Predictions of a model fitted to DFT (not calculations):

According to ML-r²SCAN+rVV10, CsNa2LiCl4 in Cmcm has an energy offset between the first and second valence bands of 0.002 eV.

At the ML-r2SCAN meta-GGA level, cesium hexafluorovanadate(V) (CsVF6) in C2/m, no. 12 shows an energy offset between the first and second valence bands of 0.013 eV.